| Formula | Symmetry | System | Functional | Remark | Result |
|---|---|---|---|---|---|
| Sr2Pt4In3Sb | #115 | - | ML-r2SCAN | - | hyperbolic bandwidth 0.00 eV |
| ordered Ge0.4375Si0.5625 | #6 | Al_Ge, in the growth that favours it most | ML-r²SCAN with HSE06 band edges | further charges may be stable | formation energy in the -1 charge state with the Fermi level at the valence band maximum 0.7 eV |